Task: estimate the ML-r2SCAN+rVV10 result for SnRb<sub>2</sub>P<sub>2</sub> in Ibam, orthorhombic.
Answer: shear modulus of elasticity 9 GPa

Task: estimate the ML-r2SCAN+rVV10 result for Fr<sub>2</sub>P<sub>3</sub> in Fmmm, orthorhombic.
Answer: shear modulus of elasticity 8 GPa

Q: What does ML-DFT-r2SCAN give for Ta<sub>16</sub>GaSc<sub>15</sub>O<sub>64</sub> in C2, monoclinic?
A: The shear modulus of elasticity is 85 GPa.

Q: What does ML-DFT-r2SCAN give for Dy<sub>8</sub>Ga<sub>4</sub>Ge<sub>12</sub>Rh<sub>19</sub>W in P4/mmm, tetragonal?
A: The shear modulus of elasticity is 75 GPa.

Task: estimate the ML-r2SCAN+rVV10 result for AlCs<sub>2</sub>TeH<sub>2</sub> in P-62m, hexagonal.
Answer: shear modulus of elasticity 6 GPa

Q: What does ML-DFT-r2SCAN give for BiInTe in Pnma?
A: The shear modulus of elasticity is 13 GPa.

Task: estimate the ML-DFT-r2SCAN result for LiLa3Mg2Ag3As6 in Cm.
Answer: shear modulus of elasticity 34 GPa

Q: What does ML-r2SCAN+rVV10 give for Bi<sub>3</sub>Ti<sub>3</sub>LaKSb<sub>2</sub> in C2/m, monoclinic?
A: The shear modulus of elasticity is 18 GPa.

Task: estimate the ML-DFT-r2SCAN result for Zr<sub>2</sub>Se<sub>3</sub> in P2<sub>1</sub>/m, monoclinic.
Answer: shear modulus of elasticity 35 GPa

Task: estimate the ML-DFT-r2SCAN result for Rh<sub>3</sub>ScLa<sub>4</sub> in I4/mmm, tetragonal.
Answer: shear modulus of elasticity 17 GPa

Task: estimate the ML-DFT-r2SCAN result for LiNaCsAs in P2<sub>1</sub>/m, monoclinic.
Answer: shear modulus of elasticity 9 GPa

Task: estimate the ML-DFT-r2SCAN result for Sc<sub>2</sub>GeSiO<sub>2</sub> in P-4m2, tetragonal.
Answer: shear modulus of elasticity 58 GPa